Approximate values: calculated results with some random noise added.

Going by approximate r2SCAN, the unrelaxed work of separation for a crystalline Ta₃ZrN₄/a-HfO₂ gate stack, with 7 O/nm² at the interface (remark: a learned potential made the glass) should be 4.0 J/m².
Estimated conduction band step from the bottom layer to the top layer for a bilayer with PbBi₂Te₄ on top of hafnium trisulfide (approximate r2SCAN+rVV10 with HSE06 band edges): -0.37 eV.
Entry for a Σ11(113) grain boundary in Cu with C in hole 2 and S for its roomy atom, in a 4-fold cell: approximate r2SCAN grain boundary segregation energy per defect = -0.30 eV.
Density functional theory with approximate HSE06 puts the pairing energy for EF at the CBM (positive means attraction) for a Be–Ga defect pair (Be_Ga–Ga_Sb) in gallium antimonide (GaSb) at -0.54 eV.
Based on approximate r2SCAN, the two-dimensional migration barrier ΔEm in the (0 1 0) plane (upper limit) for Zr migration by the interstitial mechanism in HfO2 (Pca21, polar orthorhombic, charge +4) (remark: r2SCAN's barrier changed by +0.48 eV from the smaller supercell to the larger, so it may not be converged in the cell's size) is estimated at 2.66 eV.
In the approximate PBE0 description of an In–Ta defect pair (In_Hf–Ta_Hf) in m-hafnium oxide, the pairing energy for (In_Hf–Ta_Hf)[+1] from In_Hf[0] + Ta_Hf[+1] (positive means attraction) is 0.19 eV.
The conduction band step from the substrate to the film that approximate r2SCAN+rVV10 with HSE06 band edges assigns to the lanthanum rhodate (100)/trigonal silicon nitride (10-10) interface is -3.66 eV.
Based on approximate r2SCAN+rVV10, the work of separation for hexagonal molybdenum ditelluride (0001)/La₄O₄Se₃(110) is estimated at 0.2 J/m².
For a system consisting of a P–O defect pair (P_Si–Oᵢ) in 4H-silicon carbide, the approximate HSE06 metastable trap depth Ec − Et (+1/0) is 0.1 eV.
For diffusion of the Ag_Nb-V_Nb complex in niobium (Nb), the impurity-vacancy binding energy (positive for attraction) at the approximate r2SCAN level of theory is about 0.23 eV.
The approximate r2SCAN number for the dopant energy at the interface relative to that in bulk Si₀.₅Ge₀.₅ of Sb in place of Ge or Si at the interface of Si0.5Ge0.5 on Ge(001) (1.55×10¹⁴ per cm²) (remark: the alloy is an ordered stand-in) is 0.04 eV.
For a system consisting of Nb migration by the vacancy mechanism in Cu (Fm-3m, fcc, on Cu's site, paired with a vacancy of Cu), the approximate r2SCAN activation energy for diffusion (Ea) is 1.55 eV.
The entry for a LaPd₃(100)/calcium oxide (100) Schottky contact (remark: this method failed a lab check: a barrier's change between two metals on one substrate) records the approximate r2SCAN+rVV10 with HSE06 band edges Ec − EF at the interface as about 3.03 eV.
Evaluating the segregation energy ΔE_seg vs. bulk for As_Si at the a-Ti₀.₃₃Si₀.₆₇/Si contact (plane 4, site 1, 4 Si neighbours, sample 3) with approximate r2SCAN (VASP, unrelaxed) gives about -0.29 eV.
